Approximate values from a learned model for real and hypothetical materials:

Task: estimate the ML-HSE06 result for K3NaP2O7 [C222_1].
Answer: reflectance below the gap 0.0408

Q: What does ML-r2SCAN+U and HSE06 give for NiOF3 [P-1]?
A: The reflectance below the gap is 0.0633.

Task: estimate the ML-r2SCAN+U and HSE06 result for the barium calcium magnesium oxide BaCaMg2O5 [P4/mmm].
Answer: reflectance below the gap 0.088

Q: What does ML-r2SCAN give for K2RaSO4 [Fm-3m]?
A: The reflectance below the gap is 0.0656.